# Neural-network predictions

With ML-r2SCAN+rVV10, we obtain for CaO2 (001) (I4/mmm) an ionization potential of 5.64 eV. With ML-r2SCAN+rVV10, we obtain for the (40-1) surface of C4H5CaIn2 (C2/c) (from the bulk band edges) an ionization potential of 4.61 eV. Calculations on Pt3Cu4Ga (Pmmm) with ML-DFT-r2SCAN yield a ΔEf of -0.30 eV/atom. Calculations on Sr7H12Cl2 (P-6) (evaluated at temperature T = 300 K) with ML-DFT-r2SCAN yield an isotope-pure lattice thermal conductivity (LTC) of 5.5 W m⁻¹ K⁻¹. With ML-r2SCAN+rVV10, we obtain for a-In2O3–WO3–Al2O3–SiO2 (48.8 mol% In2O3, 29.9 mol% WO3, 8.7 mol% Al2O3, 12.6 mol% SiO2) (remark: a learned potential made the glass) a per-atom formation energy of -2.15 eV/atom. Calculations on FePtCu2 (Pmm2) with ML-PBEsol + spin-orbit coupling yield an electron-phonon resistivity at 300 K of 7.4 μΩ·cm. With an ML model of a learned potential, we obtain for amorphous Si24Se76 a mass density of 3.32 g/cm^3. Calculations on N12H10ClS2 (P-1) with ML-r2SCAN+rVV10 yield an electron effective mass of 8.3 m0.